Estimates for ideal, clean interfaces

PbBr₂(001)/K₂SiF₆(111) interface
functional: ML-predicted r2SCAN+rVV10
ideal work of separation (W_sep): 0.18 J/m2

CoGe₂(111)/CuAl₂(101) interface
functional: ML-predicted r2SCAN+rVV10
ideal work of separation (W_sep): 2.23 J/m2

BaMoO₃(111)/TiRu(111) interface
functional: ML-predicted r2SCAN+rVV10
ideal work of separation (W_sep): 3.27 J/m2

Fm-3m Ni(111) on P21/c As2Se3(010)
functional: ML-predicted r2SCAN+rVV10
remark: this method failed a lab check: work of separation
ideal work of separation (W_sep): 1.9 J/m2

P6/mmm TiB2(0001) on C2/m Zn2V2O7(110)
functional: ML-predicted r2SCAN+rVV10
remark: this method failed a lab check: work of separation
ideal work of separation (W_sep): 4.29 J/m2

HfRu(111)/ErMg(110) interface
functional: ML-predicted r2SCAN+rVV10
ideal work of separation (W_sep): 3.53 J/m2

TiO₂(110) (P4₂/mnm)/ScPdSb(110) interface
functional: ML-predicted r2SCAN+rVV10
ideal work of separation (W_sep): 1.76 J/m2

LaSe(100)/SrAgP(101̄4) interface
functional: ML-predicted r2SCAN+rVV10
remark: this method failed a lab check: work of separation
ideal work of separation (W_sep): 0.9 J/m2

F-43m ZnS(110) on R-3c NdAlO3(11-20)
functional: ML-predicted r2SCAN+rVV10
ideal work of separation (W_sep): 0.85 J/m2

LaBO₃(100)/cubic ZnS(110) interface
functional: ML-predicted r2SCAN+rVV10
ideal work of separation (W_sep): 0.57 J/m2

CuGaTe₂(110)/KYS₂(101̄4) interface
functional: ML-predicted r2SCAN+rVV10
ideal work of separation (W_sep): 0.46 J/m2

Pd(111) on BeAl2O4(101) (olivine structure)
functional: ML-predicted r2SCAN+rVV10
remark: this method failed a lab check: a work of adhesion's change between two substrates
separation work: 1.38 J/m2

C2/c Cu6Sn5(001) on P6/mmm YCo5(11-21)
functional: ML-predicted r2SCAN+rVV10
ideal work of separation (W_sep): 3.1 J/m2

Ta₅Ge₃(110)/SiO₂(001) (P4₁2₁2) interface
functional: ML-predicted r2SCAN+rVV10
remark: this method failed a lab check: work of separation
ideal work of separation (W_sep): 2.64 J/m2

Tm(101̄0)/Ru(101̄1) interface
functional: ML-predicted r2SCAN+rVV10
ideal work of separation (W_sep): 4.38 J/m2

I4/mmm In(001) on I4/mcm Zr2Si(001)
functional: ML-predicted r2SCAN+rVV10
ideal work of separation (W_sep): 2.6 J/m2